Estimated by a model fitted to DFT

Compound & Space group & Case & Theory & Remark & Result \\
\hline
quartz-type GeO2 & - & Ti_Ge-V_O complex & ML-predicted HSE06 & shallow levels aren't counted & depth of the +2/0 level below the CBM 2.49 eV \\
HfZrO4 & Pc & first-neighbour pair formed by one La atom in place of a host Hf atom and Sc at a site normally held by Zr, an ordered alloy & ML-estimated HSE06 & - & binding energy with the Fermi level at the conduction band's bottom -0.11 eV \\
zinc-blende BAs & - & Ta_B-Te_As pair & surrogate HSE06 & - & binding energy in the neutral charge state 0.36 eV \\
4H-SiC & - & nearest-neighbor pair of tin substituting for carbon and selenium substituting for carbon & ML-predicted HSE06 & - & association energy for Se_C(+2) + Sn_C(0) → Se_C–Sn_C(+2) -0.1 eV \\
silicon & - & first-neighbour pair formed by Sb on the Si sublattice and the Y-on-Si substitution & ML-predicted HSE06 & - & complex binding energy for total charge 0 0.6 eV \\
corundum (Al2O3) & - & one Y atom in place of a host Al atom adjacent to an extra C atom between lattice sites & ML-estimated HSE06 & - & Fermi-level-dependent binding energy at the conduction band's bottom 0.72 eV \\
zinc-blende GaAs & - & F substituting for As paired with a Co atom at an interstitial site & estimated HSE06 & - & fixed-charge binding energy (q = +3) -0.38 eV \\
AlN & - & vacancy-assisted Cl on N sites (with V_N) [+3], wurtzite & ML-estimated r2SCAN & - & long-range migration barrier 4.65 eV \\
monoclinic ZrO2 & - & Si_O-W_Zr complex & ML-estimated HSE06 & - & binding energy of the -3 complex 0.7 eV \\
α-quartz SiO2 & P3221 & F_O substitutional defect with Na substituting for Si as its nearest neighbour & estimated HSE06 & - & neutral binding energy 7.05 eV \\
monoclinic HfO2 & - & I at a site normally held by O paired with the Hf vacancy at nearest-neighbour distance & surrogate HSE06 & - & binding energy for I_O(+1) + v_Hf(0) → I_O–v_Hf(+1) 5.57 eV \\
wurtzite ZnO & - & Si_Zn-Cu_i pair & ML-HSE06 & - & binding energy of the +1 complex -0.54 eV \\